Predictions of a model fitted to DFT for known or invented materials (not first-principles results):

According to ML-r2SCAN, a tetragonal Cs2Nb6CuPd4Au(001) slab (P42mc, No. 105) has a WF of 1.59 eV.